These calculated values have been blurred a little, so none is exact.

Using approximate PBE0, we find that the acceptor ionization energy (0/−) for the lithium–tin complex (Li_Ga–Sn_Ga) in β-gallium oxide (No. 12) is about 1.61 eV.
If approximate r2SCAN (VASP, relaxed, spin orbit: False) is used for the Sn-doped a-Ti0.50Si0.50/Si contact (sample 19, dopant on Si site 4 in the film, coordination 4 Ti + 2 Si), the resulting ΔSBH for electrons is 0.22 eV.
The approximate DFT-HSE06 association energy for neutral defects (> 0 is attractive) for the vacancy–vacancy complex (Va_C–Va_C) in 3C-silicon carbide (No. 216) is about 1.6 eV.
For the E(interstitial at interface) − E(main interface site) of F_i at the Si0.5Ge0.5/Si(110) heterointerface (1.19×10¹⁴/cm²) (remark: the alloy is an ordered stand-in), approximate DFT-HSE06 yields 0.0 eV.
For the Ga-doped a-Ti0.50Si0.50/Si contact (sample 6, dopant on Si site 1 in the film, coordination 2 Ti + 4 Si), approximate HSE06 (Ansatz, unrelaxed, k points: 2) gives the segregation energy with respect to a bulk site as about -0.8 eV.
Q: What is the approximate DFT-HSE06 association energy for neutral defects (> 0 is attractive) for Ag on Zn's site next to Sn on Zn's site in wurtzite ZnO (P63mc)? A: 2.19 eV.
The predicted association energy for (Si_Ge–Y_Ge)⁰ from Si_Ge⁰ + Y_Ge⁰ (> 0 is attractive) for Si on Ge's site next to Y on Ge's site in alpha-quartz GeO2 (P3121) (remark: Si_Ge–Y_Ge can rearrange into a lower defect; Y_Ge can rearrange into a lower defect), using approximate DFT-HSE06, is about -0.28 eV.
In this work, the per-defect segregation energy for a Σ3(112) boundary in copper containing an interstitial oxygen impurity at site 1 at the approximate DFT-r2SCAN level is about -0.50 eV.
Question: For Cmcm InBr(111) on Pnma Nd2S3(100) (remark: 4f levels left out), what is the conduction-band edge of InBr above that of Nd2S3 in approximate r2SCAN+rVV10 with HSE06 band edges? Answer: about 1.1 eV.
Approximate DFT-r2SCAN puts the segregation energy at the most favorable site for Zr in Ru at 850 K at about -0.97 eV.
If approximate PBE0 is used for strontium replacing hafnium in ferroelectric orthorhombic hafnium oxide (remark: the host may rearrange around Sr_Hf(+1)), the resulting charge-state transition level (+/0) referenced to the VBM is about 1.06 eV.
Using approximate r2SCAN+rVV10 with HSE06 band edges, we find that the valence-band edge of ZrSSe above that of ZnPS3 for 1L-ZnPS3/1L-ZrSSe (remark: this method failed a lab check: barrier for holes) is 1.0 eV.
Modelling the fluorine–strontium complex (F_O–Sr_Hf) in monoclinic hafnium oxide (remark: the host may rearrange around Sr_Hf(0)) with approximate DFT-HSE06, one finds that the association energy for neutral defects (> 0 is attractive) is 6.1 eV.
Based on approximate DFT-HSE06, the E_seg (relative to bulk AlN) for interstitial F at the AlN/GaN(0001) interface (2.85×10¹⁴/cm²) is estimated at 0.3 eV.
Note that the approximate HSE06 + SOC valence-band edge of Zn0.125Mg0.875S0.875Se0.125 above that of Ge0.9375Sn0.0625 for the Zn0.125Mg0.875S0.875Se0.125/Ge1−xSnx (x = 0.0625) heterojunction, strained to GaAs (110) is about -3.01 eV.
Using approximate DFT-HSE06, we find that the association energy for E_F at the VBM (> 0 is attractive) for the gold–carbon complex (Au_Si–C_i) in silicon-I (remark: Au_Si–C_i(+1) can rearrange into a lower defect; Au_Si–C_i can rearrange into a lower defect) is about 1.01 eV.
What does approximate DFT-HSE06 give for the E_seg (relative to bulk In0.5Al0.5P) of Cu as an interstitial at the interface of In0.5Al0.5P on In0.5Ga0.5P(001) (1.55×10¹⁴ per cm²)? 0.00 eV.
The approximate DFT-r2SCAN prediction for the free energy of grain boundary segregation of Cd in Cu at 700 K is about -0.5 eV.
